Compound; Space group; Case; Functional; Remark; Result
ZnAs2O4 (zinc metaarsenite); P42/mbc; (100) slab; ML-r2SCAN+U; -; ionization energy 6.87 eV
YNiO3 (yttrium nickelate); Pnma; Y–Ni antisite pair, charge: 0; ML-r2SCAN+U; -; swap energy ΔE_swap for two nearby atoms 3.09 eV
Cd4BiSbAs3; Fmmm; (001) slab; ML-r2SCAN+rVV10; -; workfunction 4.55 eV
Ta2O5–ZnO–TiO2 glass (29.9 mol% Ta2O5, 37.7 mol% ZnO, 32.5 mol% TiO2); -; -; ML-DFT (r2SCAN); a learned potential made the glass; total dielectric constant (electronic + ionic) 20.3